Estimates, from a fitted model

Columns: ML-estimated modulus of compression [GPa]; ML-estimated hardness H [HV]; ML-estimated Debye temperature [K]
Sc2Ce2O7 is 175 891 507
WS3O6 is 20.6 292 232
MnIrGa is 162 491 304
TaTi8V3 is 116 367 250
Au0.2Pd0.8Te2 is 63 191 205
Gd2S2O7 is 88 452 374
Sn5Te4O (space group R3m, no. 160) is 32.9 94 173
LaTa is 65 174 159
YPd2Sb2 is 92 297 203
sodium permanganate is 24.3 163 287
HgS0.27Se0.73 (space group F-43m) is 56 38.7 150
BiLaPd is 76 301 209
CrMoO6 is 28.8 326 276
YN4 is 80 439 422
AgIn(SiO3)2 is 121 756 454
PAl6 is 81 395 465
Ca(FeAs3)4 is 120 762 403
LiSiSc0.99Mo0.01O4 is 128 910 705
LiAl4CoSi4O16 is 112 981 625
Cr5O6 is 163 1279 537
SnC2 is 170 1929 547
ordered HgBr1.5Cl0.5 is 13.9 30.3 103
EuCo2N3 is 160 932 418
Ce0.1Nd0.9B6 (space group Pm-3m, no. 221) is 171 2730 676
Au0.9In0.1 is 146 166 149
Ti5O7 is 213 1220 678
titanium(IV) nitride is 252 1866 768
Al0.4Fe0.6O2H is 154 916 694
Y5.1Er0.9OsBi2 (space group P-62m, no. 189) is 65 314 205
Ca(SIn3)4 is 43.9 118 175
DyCoRh3 is 174 388 285
Nb2PtF is 204 601 287